Estimates, from a fitted model

ML-estimated bulk modulus [GPa]
Mn0.9B2AlFe1.1 | 161
TiSrTe3 | 35.5
Cu4Li2GeS6 | 66
Al2.01SiO4.07F1.93H0.43 | 145
Pd2Dy2O7 | 204
Re3NaLaS6Se2 | 58
ScLi3F6 | 55
Pb0.621Cd0.3Sr0.0774C0.0016F2 | 62
Si2Ru | 199
Sc0.24Zr0.76F3.4 | 66
BP0.9As0.1 | 167
Mn2.43Co0.47Ca0.12Ga1.93Sc0.05Si3O12 | 173
Cd5P3F | 65
Sr4Gd6Si6Mo2O29 | 111
Tl2SeBr6 | 19.3
IrK4O5 | 39.7